Estimates for ideal, clean interfaces

With ML-predicted r²SCAN+rVV10, we obtain for rhombohedral Mo3Te4(10-11) covered by cubic Nb(110) a work of separation of 2.24 J m⁻².
Calculations on I4/mmm Y2BiO2(103) on P-62m SrP(10-10) with ML-predicted r²SCAN+rVV10 (remark: this method failed a lab check: work of separation) yield a work of separation of 1.05 J m⁻².